These calculated values have been blurred a little, so none is exact

| compound | symmetry | case | functional | remark | result |
|---|---|---|---|---|---|
| monoclinic hafnium oxide | - | Sn_Hf–N_i pair | approximate HSE06 | Sn_Hf–N_i(+5) may not be converged; N_i can rearrange into a lower defect | binding energy (positive if they attract) (Fermi level at the host's own trapped hole's level) 0.56 eV |
| β-gallium oxide | - | V_Ga-mediated Ge_Ga diffusion, doubly negative | approximate r2SCAN | - | migration barrier (along [0 1 0]) 3.37 eV |
| 4H-silicon carbide | P63mc | F_C–V_Si pair | approximate HSE06 | v_Si can rearrange into a lower defect | binding energy (positive if they attract) (F_C(+1) + v_Si(-3) → F_C–v_Si(-2)) 4.33 eV |
| hexagonal boron nitride | - | V_N-mediated P_N diffusion, singly positive | approximate HSE06 | - | migration barrier (within the (0 0 1) plane) 5.65 eV |
| Si (silicon) | - | Sn_Si–Cl_i pair | approximate HSE06 | Sn_Si–Cl_i(+1) is lower with its parts further apart | transition level above valence band (+1/0) 1.6 eV |
| AlAs (aluminum arsenide) | - | Si_Al–V_Al pair | approximate HSE06 | Si_Al–v_Al can rearrange into a lower defect | transition level above valence band (-1/-2) 0.96 eV |
| ordered Hf0.5Zr0.5O2 | Pc | La_Zr–Ta_Hf pair, an ordered alloy | approximate HSE06 | - | transition level above valence band (+1/0) 0.48 eV |
| cubic scandium oxide | - | F_O–H_i pair | approximate HSE06 | - | binding energy (positive if they attract) (between neutral defects) 2.91 eV |